# A fitted model's guesses for materials that may not exist

| formula | method | density [g/cm3] |
|---|---|---|
| amorphous Al34La25Sb23Mg18 oxide | an ML model of a learned potential | 4.46 |
| amorphous As31Te15Ge4S50 | an ML model of a learned potential | 3.50 |
| amorphous Ge26As17Sb45S12 | an ML model of a learned potential | 5.28 |
| Ta0.68Al0.25Ti0.07O1.638N0.384 glass | an ML model of a learned potential | 6.09 |
| (Y2O3)0.299(SiO2)0.377(MgO)0.325 glass | an ML model of a learned potential | 4.04 |
| Ga6Ge30Te64 glass | an ML model of a learned potential | 5.31 |
| non-crystalline Al16.1Sc11.7Ta8.8O63.5 | an ML model of a learned potential | 4.81 |
| Si0.56Al0.34Ta0.1O1.321N0.373 glass | an ML model of a learned potential | 3.25 |